ML estimates for known or invented materials.

Al₂C₂CrMo₃ in P2₁2₁2₁; ML-r2SCAN; plasma frequency 2.39 eV
rhombohedral PdCoO₂(011̄2) on cubic CdTe(110), lattice match 2; ML-r²SCAN+rVV10 with HSE06 band edges (remark: this method failed a lab check); n-SBH 0.36 eV
BiIn₂Te₅ in P3₂21; ML-r²SCAN+rVV10; estimated E_gap 0.66 eV
ThTl2In2Te2PbS4 in C2/m, temperature: 300; ML-r2SCAN; mean κ_lat at 300 K with no phonon–isotope scattering (r2SCAN phonon BTE) 0.56 W m⁻¹ K⁻¹
Tl5Te2 in C2/m; ML-PBEsol; estimated E_gap 0.00 eV
LiYSnTe3 in P21/m; ML-r²SCAN+rVV10; conduction-band effective mass 0.45 mₑ
Sn(100) on NaF(001) (rock salt structure); ML-r²SCAN+rVV10 with HSE06 band edges; n-SBH 4.16 eV
H₆N₆O₃P₆ in P2₁/m; ML-r²SCAN+rVV10; mh* 2.36 mₑ
amorphous Sr55Al28Ta10Ge7 oxide; ML-r2SCAN (remark: a learned potential made the glass); E_form -3.10 eV per atom
amorphous boron phosphorus aluminum oxide (P/(B+P+Al) = 0.17, Al/(B+P+Al) = 0.04); ML-r²SCAN+rVV10 (remark: a learned potential made the glass); tensile modulus 37.8 GPa
gallium antimonate (GaSbO₄) in P1̄; ML-r²SCAN+D4; estimated E_gap 2.14 eV
Cs₈Cu₂Pb₃S₄ in P1, (110) surface plane; ML-r²SCAN+rVV10; surface energy 0.25 J/m²
MnPd in P4/mmm, (110) surface plane; an ML model of the study of adsorption in HSE06+D4 (starting from r²SCAN's structures); adsorption energy of sulfur from HSE06 with the D4 dispersion correction -1.86 eV
Ca₂Na₃O₆Zr in C2/m; ML-r2SCAN; estimated E_gap 0.00 eV
YInO3/SrZr0.25Ti0.75O3 on PrScO3(001); an ML model of a dielectric-dependent hybrid+SOC (remark: this method failed a lab check); hole barrier from the first layer into the second layer 0.06 eV
cubic HfO₂(111)/orthorhombic BaZnOS(010) interface; ML-r²SCAN+rVV10 with HSE06 band edges; hole barrier from the film into the substrate -1.33 eV
Al₃Cu₂NbTa₂Zn₃ in P3̄m1; ML-r2SCAN; estimated E_gap 0.00 eV
amorphous Zr–W–Si alloy (82 at.% Zr, 11 at.% W and 7 at.% Si); ML-r2SCAN (remark: a learned potential made the glass; the modulus is about 15% above a fully relaxed glass's); tensile modulus 79 GPa
Ba₇IrO₂₆Pd₃Rh₃ in P312, La-for-Pd substitution (La_Pd); ML-HSE06 (remark: further charges may be stable); (0/+1) level relative to the valence band maximum 0.59 eV
Ca₂CuFe₂GeIn₂O₁₁ in R3m; ML-r²SCAN+U; enthalpy of formation -2.05 eV per atom
MnWRuO6 in P42nm; ML-r²SCAN+U; conduction-band effective mass 2.75 mₑ
Ba₃Cl₈Sr in I4/mmm; ML-HSE06; estimated E_gap 6.53 eV
Cd₂Cu₄MgSn in P4/mmm; ML-PBEsol; estimated E_gap 0.00 eV
K3BeF5 in I4/mcm, F and K on each other's sites, charge: 0; ML-r2SCAN; total energy change on exchanging the positions of two nearby atoms 3.71 eV
a-Si-Mg-La-O-N (cation ratio Si:Mg:La = 81:15:4, N/(N+O) = 0.53); ML-r²SCAN with HSE06's shift (remark: a learned potential made the glass; this method failed a lab check); estimated optical band gap Eg from the Tauc plot 5.10 eV
AuCeCsTe₃ in Cmcm, evaluated at temperature T = 300 K; ML-r²SCAN+rVV10; lattice contribution to thermal conductivity in the isotopically pure limit 0.99 W m⁻¹ K⁻¹
Cr₂Mo₄Ni₃O₁₄S₇ in P1̄; ML-r²SCAN+U; mh* 4.1 mₑ
Ru₃W gate on a-HfSiO₄, with 4.5 O/nm² at the interface; ML-r2SCAN (remark: a learned potential made the glass; this method failed a lab check); EWF 5.02 eV
Sn(100) on a rock salt-structured LiF(110) substrate; ML-r²SCAN+rVV10 with HSE06 band edges; n-SBH 6.11 eV
Ga(010) on a monoclinic tungsten trioxide-structured WO₃(1̄01) substrate; ML-r²SCAN+rVV10 with HSE06 band edges; n-SBH -0.12 eV
HfC/AlP(001) Schottky contact; ML-r²SCAN with HSE06 band edges (remark: this method failed a lab check); n-SBH 0.42 eV
CdF₆MgPb in P4/mmm; ML-r²SCAN and HSE06; ε_inf 2.51